Machine-learning estimates, not calculations

Within ML-DFT (r2SCAN), Si migration by the vacancy mechanism in ZnTe in F-43m (zinc-blende, on Zn's site, paired with a vacancy of Zn, charge 0) is found to have a migration barrier of 1.84 eV. Migration of the W_Ga–Va_Ga pair in GaAs in F-43m, cubic (zinc-blende, charge state -2) was studied in ML-predicted DFT (r2SCAN), where its migration barrier equals 2.31 eV.